Properties predicted by machine learning for materials that may not exist (not simulated directly):

Calculations on Pnma LaScO3(001) on Fm-3m NaF(100) with ML-r2SCAN+rVV10 with HSE06 band edges yield a valence offset (film less substrate) of 3.43 eV.